These calculated values have been blurred a little, so none is exact

{"compound": "GaN", "system": "v(Ga)–Si(Ga) pair", "method": "approximate HSE06 hybrid DFT", "transition level above valence band (-1/-2) [eV]": 1.95}
{"compound": "α-Al2O3", "space_group": "R-3c", "system": "Y(Al)–N(O) pair", "method": "approximate HSE06 hybrid DFT", "transition level above valence band (+1/0) [eV]": 1.31}
{"compound": "hexagonal GeO2", "system": "Y(Ge)–Si(Ge) pair", "method": "approximate HSE06 hybrid DFT", "remark": "Si_Ge–Y_Ge can rearrange into a lower defect", "transition level above valence band (0/-1) [eV]": 2.06}
{"compound": "Si", "system": "F(i)–C(i) pair", "method": "approximate HSE06 hybrid DFT", "remark": "at or just beyond a band edge in HSE06", "transition level above valence band (+2/0) [eV]": -0.47}